About these data: all values are estimated by a machine-learned model of the named method and are neither calculated nor measured. Some random noise has been added.

We consider the first-neighbour pair formed by Sb on the O sublattice and one vanadium atom in place of a host Cu atom in cuprite Cu2O, for which the surrogate HSE06 pair binding energy (energy of the isolated neutral defects minus that of the neutral pair) is 1.1 eV.
Property: binding energy (neutral pair relative to its separate neutral parts, positive if bound); system: Ge (Fd-3m) with one Bi atom in place of a host Ge atom sitting right next to Li on the Ge sublattice; surrogate HSE06 value: 1.7 eV.
The surrogate HSE06 result for the binding energy (separated minus paired, all defects neutral) of the 1NN complex of Cl substituting for S with the C-on-S substitution in zinc-blende ZnS is about 3.33 eV.
Using surrogate HSE06, we find that the neutral-state binding energy for SiGe, ordered as zinc blende (the real alloy is random) with the Cd_Ge substitutional defect sitting right next to an extra Ag atom between lattice sites is about 1.83 eV.
Next is a pair of adjacent defects in Si (Fd-3m) comprising an extra Pt atom between lattice sites and substitutional S, where surrogate HSE06 puts the neutral-state binding energy at 1.1 eV.
Note that the surrogate HSE06 neutral-state binding energy for the first-neighbour pair formed by interstitial Cu and one H atom in place of a host C atom in 3C-SiC is about 3.5 eV.
The table lists the surrogate HSE06 stepwise interstitial binding energy for the O_i defect trapped by a complex of one vacancy and one As on adjoining lattice sites in Si (remark: all defects neutral) as about 2.2 eV.
Applied to Hf(0001) bonded to CoSi(001) (FeSi structure) with 12.5 atoms/nm² of O in between (remark: this method has passed no lab check, and failed one on pairs that react), surrogate r2SCAN+rVV10 gives the relaxed separation work (lower of the values for leaving the impurity on the film or on the substrate) as 2.4 J/m².
For a single F interstitial with the Cr interstitial as its nearest neighbour in fluorite CeO2, we find the surrogate HSE06 association energy (energy released on pairing, with all species neutral) to be 2.92 eV.
For one Na atom in an interstitial position directly beside Cd occupying one Si site in SiGe, ordered as zinc blende (the real alloy is random), we find the surrogate HSE06 binding energy (cost of moving the two defects far apart, all species neutral) to be 1.9 eV.
Within surrogate r2SCAN, the segregation energy per atom (most stable interface position minus a position inside the semiconductor) for a substitutional Sb atom at the interface that Si(001) forms with Eu (remark: an idealized interface) comes to -4.16 eV.
Question: For the Si_Sb substitutional defect directly beside P at a site normally held by Ga in zinc-blende GaSb, what is the association energy (energy released on pairing, with all species neutral) in surrogate HSE06? Answer: 1.2 eV.
Evaluating the film-substrate work of separation (including relaxation, with the impurity remaining on the surface where it is more stable) for the Rh(111)/X1 oxyorthosilicate-type La2SiO5(100) junction incorporating 9.5 Cl atoms per square nanometre (remark: not checked against measurements) with surrogate r2SCAN gives 0.4 J/m2.
The value we adopt for the surrogate HSE06 pairing energy (isolated neutral defects minus neutral pair, positive if bound) of vanadium substituting for Ga with the F-on-N substitution as its nearest neighbour in wurtzite GaN is 0.31 eV.
